Machine-learning estimates (not first-principles results)

[ML-r²SCAN] VSi₂ contact to 6H-SiC(0001̄): interface energy = 2.57 J/m²
[ML-r2SCAN with HSE06 band edges] PtSn₂ contact to CdZnTe₂(110) (remark: this method failed a lab check): electron barrier = 0.72 eV
[ML-r²SCAN] Mg₅Ga₂ contact to GaN(0001̄): interface energy = 0.79 J/m²
[ML-r2SCAN+rVV10] O₁₁H₁₂N₄S₂ (P1̄, no. 2): energy of formation = -0.91 eV/atom
[ML-r²SCAN] Mg₄P₂O₉ (Pbcn, no. 60): hole mass = 8.1 m_e
[ML-r²SCAN] RuZn₂H₆ (R3̄, no. 148), (011̄2)-oriented surface: surface energy = 0.22 J/m2
[ML-r2SCAN+rVV10] Ti₂NbAl (Pm, no. 6), (001)-oriented surface: work function = 4.44 eV
[ML-r²SCAN] TiNi₁₂Ga₃ (P3̄, no. 147): predicted band gap = 0.00 eV
[ML-r²SCAN] Mg₁₃GeO₁₂ (P6₃/mmc, no. 194): plasma frequency = 2.51 eV
[ML-r²SCAN] amorphous Se77Mg19Al4 oxide (remark: a learned potential made the glass): formation energy = -1.75 eV/atom
[ML-r²SCAN] Ti₅Si₃ contact to β-Ga₂O₃(100): interface energy = -1.64 J/m²
[ML-r²SCAN] Sn₃Pt/amorphous HfO₂, with 4.5 interfacial O atoms per nm² (remark: a learned potential made the glass): unrelaxed work of separation = 2.39 J/m²
[ML-r2SCAN+rVV10 with HSE06 band edges] AgInTeS (Cc), Sn on In's site (remark: further charges may be stable): transition level above valence band (0/-1) = 1.16 eV
[ML-HSE06 with spin–orbit coupling] Al₀.₁₂₅Ga₀.₈₇₅As₀.₈₇₅Sb₀.₁₂₅/GaSb₀.₃₁₂₅As₀.₆₈₇₅ heterojunction, strained to InP (001) (remark: this method failed a lab check): electron barrier from the first layer into the second = -0.01 eV
[ML-r2SCAN and HSE06] Sc₄Ga₂O₉ (P2₁/c, no. 14): electronic permittivity = 3.69
[ML-r2SCAN+rVV10] monolayer HfS₂ contacted by Au(111): unrelaxed work of separation = 0.53 J/m²
[ML-r²SCAN] Ca on GaSb(001): interface energy = -3.20 J/m²
[ML-r2SCAN+rVV10] amorphous Si89Zn11 oxynitride with 28% N (remark: a learned potential made the glass): formation energy = -2.25 eV/atom
[ML-r2SCAN with HSE06 band edges] Mg2Ge3O8 (C2/m), Cl on O's site, in the growth that favours it most (remark: further charges may be stable): formation energy with Fermi level in mid gap = 1.37 eV
[ML-r²SCAN] Zn₂ZrON₂ (P6₃mc, no. 186): static permittivity = 19.0
[ML-BEEF-vdW, on RPBE's structures] PtAg₃ (P6₃/mmc, no. 194), (101̄0)-oriented surface: adsorption energy of H by BEEF-vdW = -0.20 eV
[ML-r²SCAN] Ta₂NbInN₆ (P1, no. 1): predicted band gap = 1.42 eV
[ML-r2SCAN+U] V₅Ru₃S₁₀O₁₀ (Pca2₁, no. 29) (remark: without LO-TO splitting): top optical phonon = 813 cm-1
[ML-r2SCAN+rVV10 with HSE06 band edges] HfTe₂(0001) [P3̄m1]/TeO₂(100) [P4₁2₁2] stack (remark: this method failed a lab check): electron barrier = 2.57 eV